A fitted model's guesses (not calculations)

Zr4AlN2 in I41/amd; ML-r²SCAN; elastic constant C33 271 GPa
orthorhombic Ba3Cr4N5Ru in Cmm2; ML-r²SCAN; elastic constant C33 138 GPa
Y2MgCa2 in P4/mbm; ML-r²SCAN; elastic constant C33 45 GPa
monoclinic Se3Sr in Pc; ML-r²SCAN+rVV10; elastic constant C33 49 GPa
monoclinic C12H8I2N4Ni in P2; ML-r²SCAN+rVV10; elastic constant C33 23 GPa
WCu5Zn4 in P4/mmm; ML-r²SCAN; elastic constant C33 176 GPa
tetragonal NZn in P42/mnm; ML-r²SCAN; elastic constant C33 241 GPa
monoclinic AgCd8Rh2 in C2/m; ML-r²SCAN; elastic constant C33 117 GPa